The ML-estimated volume per atom of Ba2GdZn3O7 (room temperature) is 14.82 Å³. The ML-estimated volume per atom of Pb3GaF9(H2O) (room temperature) is 13.28 Å³. The ML-estimated volume per atom of RbY10N4Br18 (room temperature) is 27.3 Å³. The ML-estimated volume per atom of CeN0.3Ga1.7 (room temperature) is 20.6 Å³. The ML-estimated volume per atom of NaCa0.4Ba0.6Sb (room temperature) is 32.3 Å³. The ML-estimated volume per atom of Rb2V2As3CO11 (room temperature) is 15.53 Å³. The ML-estimated volume per atom of monoclinic K2MnH8N2O12 (space group C2/c, No. 15) (room temperature) is 11.03 Å³. The ML-estimated volume per atom of NaV(PS3)2 (room temperature) is 25.1 Å³.